# A fitted model's guesses for possibly hypothetical materials (not first-principles results)

We ran ML-DFT (r2SCAN) on Cs5AsO4F2 (Amm2) and found that its electron effective mass m* is 0.49 m_e.
We ran ML-DFT (r2SCAN) on Cu1 Ni1 Se2 (P3̄m1) and found that its formation energy per atom is -0.25 eV per atom.
When a neutral missing S atom in Ag1 Na3 S6 Se2 Y4 (R3̄m) (S-rich growth conditions) is calculated with ML-r²SCAN+rVV10, the formation energy E_f is 4.14 eV.
We ran ML-DFT (r2SCAN) on F1 H2 Mg1 N1 (Pmm2) and found that its formation energy per atom is -1.56 eV per atom.
We ran ML-DFT (r2SCAN) on a-Mg₀.₅₉Al₀.₂₅Sr₀.₁₆OxNy (N/(N+O) = 0.31) (remark: a learned potential made the glass) and found that its form. energy is -2.23 eV per atom.
When a-In₀.₃₈Zn₀.₂₈Ga₀.₂₁Mg₀.₁₃O₁.₂₉₅ is calculated with ML-r²SCAN+rVV10 (remark: a learned potential made the glass), the Young's modulus of elasticity is 106 GPa.
When LaS/InGaAs₂(110) is calculated with ML-DFT (r2SCAN), the energy per unit interface area is 0.45 J/m2.
We ran ML-DFT (r2SCAN) on Ir2 Os1 W1 (Pmmn) and found that its K_0 is 367 GPa.
We ran ML-DFT (r2SCAN) on the (111) facet of Co8 La24 Os1 (Fm3̄m) and found that its work function is 2.63 eV.
We ran ML-DFT (r2SCAN) on Ba/AlP(001) and found that its energy per unit interface area is -1.09 J/m2.
We ran ML-DFT (r2SCAN) on the (202̄1) facet of Li₂O (dilithium oxide) (P6̄2m) and found that its ionization potential is 3.67 eV.
When Hf2 Na2 O6 Pb1 (I4/mmm) is calculated with ML-DFT (r2SCAN), the formation energy per atom is -2.75 eV per atom.
When HfRu(100)/NaCl(100) is calculated with ML-r²SCAN+rVV10 with HSE06 band edges (remark: this method failed a lab check), the φ_Bn is 1.42 eV.
We ran ML-r²SCAN+rVV10 on Ag4 Bi4 Sr3 (Immm) and found that its plasma energy is 2.54 eV.
When the (100) facet of In2 Si2 Y5 (Cmce) is calculated with ML-DFT (r2SCAN), the work function is 4.12 eV.
We ran ML-DFT (r2SCAN) on O24 Pb1 Ti4 V6 (R3̄) and found that its rigidity modulus is 38.4 GPa.